Surrogate-model predictions

ML-estimated r2SCAN+rVV10 gives Fd-3m Fe3O4(100) on Fd-3m LaNi2(100) a work of separation of 2.4 J m-2.
ML-estimated r2SCAN+rVV10 gives Pm-3m PrMg(100)/Fm-3m CaO(100) (remark: this method failed a lab check: work of separation) a work of separation of 0.7 J m-2.
ML-estimated r2SCAN+rVV10 gives I4/mmm WSi₂(101)/P-62m NaO(10-10) (remark: this method failed a lab check: work of separation) a work of separation of 2.6 J m-2.
ML-estimated r2SCAN+rVV10 gives F-43m SiC(110) on P63/mmc Sc2O2S(0001) a work of separation of 2.3 J m-2.
ML-estimated r2SCAN+rVV10 predicts that Fm-3m LuS(100)/P6/mmm LaCu₂(0001) has a work of separation of 1.9 J m-2.
ML-estimated r2SCAN+rVV10 predicts that Fm-3m Au(111) on I4/mmm VNi3(112) has a work of separation of 3.4 J m-2.
ML-estimated r2SCAN+rVV10 predicts that P4₂/mnm RuO₂(100)/P4₂/nmc HfO₂(100) (remark: this method failed a lab check: work of separation) has a work of separation of 1.6 J m-2.
ML-estimated r2SCAN+rVV10 gives I4₁md TaP(001)/Pnnm CuSe₂(010) a work of separation of 3.3 J m-2.
ML-estimated r2SCAN+rVV10 gives P213 PdGa(111) on Fm-3m PtIn2(111) a work of separation of 2.3 J m-2.
ML-estimated r2SCAN+rVV10 gives Pm-3m LaZn(100)/P2₁3 PdGa(100) a work of separation of 2.5 J m-2.
ML-estimated r2SCAN+rVV10 predicts that Pm-3m ZrRu(100)/R-3c Al₂O₃(0001) (remark: this method failed a lab check: work of separation) has a work of separation of 2.1 J m-2.
ML-estimated r2SCAN+rVV10 gives Fm-3m Al(111)/P4₂/mnm MgF₂(100) (remark: this method failed a lab check: work of separation) a work of separation of 0.2 J m-2.